Machine-learning estimates, not calculations

{"formula": "monoclinic HfO2", "case": "Be(i)-Ca(Hf) pair", "xc": "ML-HSE06", "complex binding energy for neutral defects (positive means attraction) [eV]": 7.71}
{"formula": "α-Al2O3", "case": "Ti(Al)-Ta(Al) pair", "xc": "ML-estimated HSE06", "remark": "shallow levels aren't counted", "(+/0) donor level above the valence band [eV]": 5.41}
{"formula": "3C-SiC", "sg": "F-43m, #216", "case": "Ga(Si)-Au(Si) pair", "xc": "estimated HSE06", "remark": "shallow levels aren't counted", "(2-/3-) triple acceptor level below the conduction band [eV]": 0.17}
{"formula": "cubic BN", "case": "Cu on B's site next to interstitial Mn", "xc": "ML-estimated HSE06", "complex binding energy for Cu(B)[0] + Mn(i)[2+] → (Cu(B)–Mn(i))[2+] (positive means attraction) [eV]": 2.99}
{"formula": "monoclinic ZrO2", "sg": "P21/c", "case": "Sr on Zr's site next to interstitial Mn", "xc": "surrogate HSE06", "complex binding energy for neutral defects (positive means attraction) [eV]": 4.83}
{"formula": "wurtzite GaN", "sg": "P6_3mc, #186", "case": "H(i)-Sb(Ga) pair", "xc": "surrogate HSE06", "complex binding energy for Sb(Ga)[2+] + H(i)[+] → (Sb(Ga)–H(i))[3+] (positive means attraction) [eV]": -0.93}